Estimates for ideal, clean interfaces

Imma Zn2SnO4(001) [spinel (100)] on Pa-3 RuSe2(100) was studied in ML-estimated r²SCAN+rVV10, where its W_sep equals 0.81 J/m2.